Estimates from a network trained on simulations (not simulated directly).

We ran ML-r2SCAN+rVV10 on the monoclinic RbSnBr2F (010) surface (space group P2_1/m) (from the bulk band edges) and found that its ionization potential is 5.83 eV.

We ran ML-HSE06 on the monoclinic BaZnGaF7 (011) surface (space group P2_1/c) (from the bulk band edges) and found that its ionization potential is 9.76 eV.

When the orthorhombic tetraindium tritelluride (100) surface (space group Pnnm) (from the bulk band edges) is calculated with ML-HSE06, the ionization potential is 4.78 eV.

We ran ML-HSE06 on the orthorhombic germanous oxide (101) surface (space group Pnma) (from the bulk band edges) and found that its ionization potential is 5.24 eV.

When the triclinic zirconium trisulphide (100) surface (space group P-1) (from the bulk band edges) is calculated with ML-r2SCAN+rVV10, the ionization potential is 6.00 eV.

When the monoclinic RbHoW2O8 (011) surface (space group C2/c) (from the bulk band edges) is calculated with ML-HSE06 (remark: 4f levels left out), the ionization potential is 7.97 eV.

When the monoclinic Cs3AlSb2 (10-1) surface (space group P2_1/c) (from the bulk band edges) is calculated with ML-HSE06, the ionization potential is 2.53 eV.

We ran ML-HSE06 on the orthorhombic CsBiSb2O7 (100) surface (space group Pmc2_1) (from the bulk band edges) and found that its ionization potential is 6.30 eV.

When the orthorhombic Th2TiO6 (011) surface (space group P2_12_12_1) (from the bulk band edges) is calculated with ML-r2SCAN, the ionization potential is 6.27 eV.

When the orthorhombic barium tetraborate (100) surface (space group Pmn2_1) (from the bulk band edges) is calculated with ML-HSE06, the ionization potential is 6.45 eV.

When the (11-20) surface of Cd5Se4S (space group R3m) (from the bulk band edges) is calculated with ML-r2SCAN, the ionization potential is 5.98 eV.

We ran ML-r2SCAN+rVV10 on the orthorhombic Ba2MgHfO5 (010) surface (space group Cmc2_1) (from the bulk band edges) and found that its ionization potential is 5.71 eV.